At the ML-r2SCAN+rVV10 level, La2PNS4 (space group P21/c) shows a formation energy of -1.7 eV/atom.
According to ML-r2SCAN+rVV10, LiNGe (space group F-43m) has a formation energy of -0.3 eV/atom.
At the ML-r2SCAN level, LiGdZrO4 (space group Pbcm) shows a formation energy of -3.4 eV/atom.
According to ML-PBEsol, BaOsTe4 (space group P21/c) has a formation energy of -0.5 eV/atom.
At the ML-r2SCAN+U level, Al2NiTiO6 (space group P21/c) shows a formation energy of -2.9 eV/atom.
According to ML-r2SCAN, Ti2NbV49B18 (space group Cmmm) has a formation energy of -0.5 eV/atom.
At the ML-r2SCAN+rVV10 level, Ag2ZnSiTe4 (space group I-4) shows a formation energy of -0.2 eV/atom.
At the ML-r2SCAN level, W2Mn17 (space group R-3m) shows a formation energy of 0.2 eV/atom.
At the ML-r2SCAN level, Ca3Tc3P6RuO26 (space group P21) shows a formation energy of -2.4 eV/atom.
According to ML-r2SCAN+rVV10, Al17SiGeSb19P (space group Cc) has a formation energy of -0.2 eV/atom.
At the ML-r2SCAN+rVV10 level, NaLiGeF6 (space group P312) shows a formation energy of -3.0 eV/atom.
At the ML-r2SCAN+U level, Tl2Mo3(SeO3)6 (space group P-1) shows a formation energy of -1.3 eV/atom.